Within ML-r²SCAN+rVV10, the (100) surface of Ir3In2Sb5 [I-43m] is found to have a surface energy of 1.21 J m⁻².
Within ML-r²SCAN, a (10-11) slab of hexagonal ZnIn2 [P6/mmm, no. 191] is found to have a surface energy of 0.40 J m⁻².
melt-quenched amorphous Ca52Fe28P12B8 was studied in ML-r²SCAN (remark: a learned potential made the glass), where its mass density ρm equals 2.74 g/cm^3.
Within ML-r²SCAN, a (312) slab of tetragonal TlAlTe2 [I-42d, no. 122] is found to have a valence band maximum below the vacuum level of 5.32 eV.
Within ML-r²SCAN, a crystalline Al3TaC4 electrode on a-ZrO2, interfacial oxygen 7 nm⁻² (remark: a learned potential made the glass; this method failed a lab check) is found to have an effective gate work function φm,eff of 3.96 eV.
Mo2N on Si(110), with segregated N was studied in ML-r²SCAN, where its interfacial energy equals 0.46 J m⁻².
triclinic Ca12V7TcO32 [P1, no. 1] (at 300 K) was studied in ML-r²SCAN, where its kL (no isotope scattering) equals 1.50 W m⁻¹ K⁻¹.
Within ML-r²SCAN, Hf5MoRu4 [P4/mmm] is found to have a formation energy per atom of -0.69 eV/atom.
The neutral zirconium vacancy in tetragonal Sr2ZrO4 [I4/mmm, no. 139] (Zr-rich) was studied in ML-r²SCAN, where its defect formation enthalpy ΔHf equals 15.63 eV.
a film of monoclinic strontium metasilicate (100) on orthorhombic BaSiN2(010) was studied in ML-r²SCAN+rVV10 with HSE06 band edges, where its valence band offset (film relative to the substrate) equals -3.68 eV.
Within ML-r²SCAN+rVV10 with HSE06 band edges, Cmcm SnSe(010) on P-3m1 SnS2(0001) is found to have a valence band offset (film relative to the substrate) of 2.11 eV.
The neutral sulfur vacancy in hexagonal copper monosulfide [P6_3/mmc, no. 194] (S-rich) was studied in ML-r²SCAN, where its defect formation enthalpy ΔHf equals 1.45 eV.
A (101) slab of tetragonal calcium chloride [I-42d, no. 122] was studied in ML-r²SCAN+rVV10, where its surface energy equals 0.34 J m⁻².
a crystalline Hf3Ta electrode on a-HfO2, interfacial oxygen 2 nm⁻² was studied in ML-r²SCAN (remark: a learned potential made the glass; this method failed a lab check), where its effective gate work function φm,eff equals 3.59 eV.
A (11-1) slab of monoclinic ZrSn2Ge3O12 [P2_1/c, no. 14] was studied in ML-r²SCAN, where its surface energy equals 1.25 J m⁻².
tetragonal scandium zirconate [P-4c2, no. 116] was studied in ML-r²SCAN, where its shear modulus equals 79 GPa.
Within ML-r²SCAN with HSE06's shift, glassy Se77Sb15Ti8 (remark: a learned potential made the glass; this method failed a lab check) is found to have an estimated Tauc band gap of 1.27 eV.
Zr6AgAu [I4/mmm] was studied in ML-GGA-PBEsol, where its room-temperature resistivity equals 45.1 μΩ·cm.
glassy Si52Ta36Al12 (mass density 2.322 g cm⁻³) was studied in ML-r²SCAN+rVV10 (remark: a learned potential made the glass), where its elastic modulus equals 166 GPa.
the Ba0.5Pb0.5Hf0.25Sn0.75O3/Sr0.5Pb0.5Sn0.75Ti0.25O3 interface on a (001) La0.5Bi0.5In0.5Lu0.5O3 substrate was studied in an ML model of a dielectric-dependent hybrid+SOC (remark: this method failed a lab check), where its conduction band offset (second layer relative to the first layer) equals 0.08 eV.
Na4Sr3Tl2Sn3S12 [Pm] was studied in ML-r²SCAN, where its hole effective mass mh* equals 1.28 m₀.
monoclinic HfTaBiAs2O12 [C2/m, no. 12] was studied in ML-r²SCAN, where its static dielectric constant κ equals 25.7.
Within ML-r²SCAN, a (01-12) slab of rhombohedral ZrRh36Ge23 [R3, no. 146] is found to have a surface energy of 1.64 J m⁻².
Within ML-r²SCAN, cubic Ba3Hg3Bi4 [I-43d, no. 220] is found to have a mean linear CTE at 300 K of 21.0 10⁻⁶/K.
Within ML-r²SCAN, rhombohedral TiTe(NdO3)2 [R-3, no. 148] is found to have a hole effective mass mh* of 1.30 m₀.
Within ML-HSE, trigonal trichlorosulfonium tetrachloroaluminate [P-3, no. 147] is found to have a high-frequency dielectric constant of 3.10.
tetragonal Ca5Zn5Ni2Pd2 [P4/n, no. 85] was studied in ML-r²SCAN, where its bulk modulus K equals 56 GPa.
glassy SiO2-CaO (molar ratio 86:14) was studied in ML-r²SCAN+rVV10 (remark: a learned potential made the glass), where its elastic modulus equals 66 GPa.
Within ML-r²SCAN, cubic Al2N4Te [Fd-3m, no. 227] is found to have a formation energy per atom of -0.35 eV/atom.
Within ML-r²SCAN, SiGe(100) with a copper monotelluride overlayer is found to have an interfacial energy of 0.43 J m⁻².
Within an ML model of the study of a defect (r²SCAN, against HSE06's band edges), gallium incorporated on the titanium sublattice in triclinic ordered Hf2Zr0.5Ti0.5N4 [P-1, no. 2] (remark: further charges may be stable) is found to have an E_f(defect) at EF = (EV + EC)/2 for the most favorable chemical potentials of 1.83 eV.
R-3m PdCoO2(01-12) on Pmn21 Cu3PSe4(110) was studied in ML-r²SCAN+rVV10 (remark: this method failed a lab check), where its interface separation energy equals 0.75 J m⁻².